Estimated by a model fitted to DFT

a Td-TaIrTe<sub>4</sub>(001)/orthorhombic bismuth oxysulfide (110) junction was studied in ML-estimated r²SCAN+rVV10 (remark: this method failed a lab check: work of separation), where its work per unit area to separate the interface into two free surfaces equals 0.37 J m-2. Pb(001) on MgO(110) (rock salt structure) was studied in ML-estimated r²SCAN+rVV10 (remark: this method failed a lab check: a work of adhesion's change between two substrates), where its reversible work per unit area to separate the interface into two free surfaces equals 0.79 J m-2. a hexagonal tantalum disilicide (10-10)/tetragonal copper aluminum disulfide (101) junction was studied in ML-estimated r²SCAN+rVV10 (remark: this method failed a lab check: work of separation), where its work per unit area to separate the interface into two free surfaces equals 1.82 J m-2. Within ML-estimated r²SCAN+rVV10, a trigonal BaMg<sub>2</sub>As<sub>2</sub>(0001)/rhombohedral potassium lutetium sulfide (10-14) junction is found to have a work per unit area to separate the interface into two free surfaces of 0.8 J m-2. a monoclinic Ti<sub>8</sub>Se<sub>3</sub>(001)/cubic FeCo(110) junction was studied in ML-estimated r²SCAN+rVV10, where its work per unit area to separate the interface into two free surfaces equals 3.69 J m-2. Within ML-estimated r²SCAN+rVV10, a CsCl-type NdZn(111)/body-centered tetragonal indium(001) junction is found to have a work per unit area to separate the interface into two free surfaces of 2.02 J m-2. Pnma PtGe(011) on P212121 BaSiO3(001) was studied in ML-estimated r²SCAN+rVV10 (remark: this method failed a lab check: work of separation), where its work per unit area to separate the interface into two free surfaces equals 1 J m-2. Cmcm BaPd(010) on Pmmn Cu3Sn(001) was studied in ML-estimated r²SCAN+rVV10, where its work per unit area to separate the interface into two free surfaces equals 1.24 J m-2. Within ML-estimated r²SCAN+rVV10, a hexagonal hafnium(10-11)/tetragonal zinc tin phosphide (100) junction (remark: this method failed a lab check: work of separation) is found to have a work per unit area to separate the interface into two free surfaces of 2.88 J m-2. I4/mmm Mn3Ga(001) on I4/mmm In(001) was studied in ML-estimated r²SCAN+rVV10, where its work per unit area to separate the interface into two free surfaces equals 2.18 J m-2. a bcc sodium(100)/orthorhombic strontium hafnate (101) junction was studied in ML-estimated r²SCAN+rVV10 (remark: this method failed a lab check: work of separation), where its work per unit area to separate the interface into two free surfaces equals 0.94 J m-2. Pm-3m ScPt(111) on Pnnm CaCl2(110) was studied in ML-estimated r²SCAN+rVV10 (remark: this method failed a lab check: work of separation), where its work per unit area to separate the interface into two free surfaces equals 0.6 J m-2. Within ML-estimated r²SCAN+rVV10, a fcc gold(110)/cubic rubidium manganese fluoride (100) junction (remark: this method failed a lab check: work of separation) is found to have a work per unit area to separate the interface into two free surfaces of 0.68 J m-2. a cubic vanadium dihydride (111)/tetragonal ditantalum silicide (211) junction was studied in ML-estimated r²SCAN+rVV10, where its work per unit area to separate the interface into two free surfaces equals 3.19 J m-2.